InSb/InP on GaSb(110)
functional: ML-HSE06 + SOC
remark: this method failed a lab check
ΔEv (first layer relative to the second layer): 1.21 eV

In0.9375Ga0.0625As0.25P0.75/In0.5Al0.5As0.3125P0.6875 on In0.125Ga0.875As(001)
functional: ML-HSE06 + SOC
remark: this method failed a lab check
ΔEv (first layer relative to the second layer): 0.38 eV

Si0.46875Ge0.53125/Si on Ge(110)
functional: ML-HSE06 + SOC
remark: this method failed a lab check
ΔEv (first layer relative to the second layer): 0.28 eV

In0.8125Ga0.1875As0.6875P0.3125/In0.125Al0.375Ga0.5As0.75Sb0.25 on Si0.5Ge0.5(001)
functional: ML-HSE06 + SOC
remark: this method failed a lab check
ΔEv (first layer relative to the second layer): -0.16 eV

In0.625Ga0.375As/InAs0.6875P0.3125 on GaAs(001)
functional: ML-HSE06 + SOC
remark: this method failed a lab check
ΔEv (first layer relative to the second layer): 0.05 eV

Si0.46875Ge0.53125/Si0.1875Ge0.8125 on Si(001)
functional: ML-HSE06 + SOC
remark: this method failed a lab check
ΔEv (first layer relative to the second layer): -0.30 eV

In0.125Al0.0625Ga0.8125Sb/In0.75Ga0.25As0.875P0.125 on In0.625Al0.375Sb(001)
functional: ML-HSE06 + SOC
remark: this method failed a lab check
ΔEv (first layer relative to the second layer): 0.31 eV

GaAs/Zn0.875Cd0.125S0.0625Se0.9375 on GaAs0.625P0.375(110)
functional: ML-HSE06 + SOC
remark: this method failed a lab check
ΔEv (first layer relative to the second layer): 0.93 eV